Properties predicted by machine learning (not simulated directly).

When Ca6Mg2BeNi3S12 (#146) is calculated with ML-GW (G0W0 from r²SCAN), the estimated VBM–CBM gap is 2.0 eV.
When Sr2LaAgTe4 (#10) is calculated with ML-HSE06, the estimated VBM–CBM gap is 1.3 eV.
When Ag2MgSbS4 (#82) is calculated with ML-HSE06, the estimated VBM–CBM gap is 0.0 eV.
We ran ML-HSE06 on CsTlCl2 (C2/m) and found that its estimated VBM–CBM gap is 4.5 eV.
When SrIn2Si2 (#63) is calculated with ML-HSE06, the estimated VBM–CBM gap is 0.0 eV.
When Bi2Ga2Cr2O9 (#55) is calculated with ML-HSE06, the estimated VBM–CBM gap is 3.4 eV.
When C20H14NbO10 (#2) is calculated with ML-HSE06, the estimated VBM–CBM gap is 2.1 eV.
When Rb4Nb4SbO6(Al2O5)3(AlO3) (#1) is calculated with ML-HSE06, the estimated VBM–CBM gap is 5.2 eV.
When LaNdO3 (#161) is calculated with ML-HSE06 (remark: 4f levels left out), the estimated VBM–CBM gap is 5.5 eV.
When Ba4As2IF (#10) is calculated with ML-HSE06, the estimated VBM–CBM gap is 1.6 eV.
When RaMg2CrH8 (P4) is calculated with ML-HSE06, the estimated VBM–CBM gap is 1.0 eV.
When C31H16BAl13N2 (#1) is calculated with ML-HSE06, the estimated VBM–CBM gap is 1.9 eV.
We ran ML-HSE06 on La3Ni2Sn7 (Cmmm) and found that its estimated VBM–CBM gap is 0.0 eV.
We ran ML-HSE06 on MgHg2O2 (#166) and found that its estimated VBM–CBM gap is 1.3 eV.
We ran ML-HSE06 on Hf3Ti2Zn3 (#71) and found that its estimated VBM–CBM gap is 0.0 eV.
When TlAlI4 (#21) is calculated with ML-HSE06, the estimated VBM–CBM gap is 4.0 eV.